Machine-learning estimates, not calculations

ML-predicted HSE06 predicts that a defect pair of cobalt in an interstitial position and nickel in an interstitial position (Coᵢ–Niᵢ) in gallium nitride has an E_b (positive if bound) for Coᵢ[2+] + Niᵢ[+] ⇌ (Coᵢ–Niᵢ)[3+] of -0.67 eV.
ML-estimated HSE06 gives a defect pair of a niobium substitutional on hafnium and a niobium substitutional on hafnium (Nb_Hf–Nb_Hf) in m-hafnium oxide an E_b (positive if bound) for E_F at the CBM of -0.09 eV.
ML-predicted HSE06 predicts that Hf on Ga's site next to In on Ga's site in zinc-blende GaAs [F-43m] has an E_b (positive if bound) for E_F at midgap of 0.01 eV.
estimated HSE06 predicts that a defect pair of a carbon substitutional on aluminum and a lithium substitutional on aluminum (C_Al–Li_Al) in α-alumina [R3̄c, #167] has an E_b (positive if bound) for E_F at midgap of 1.63 eV.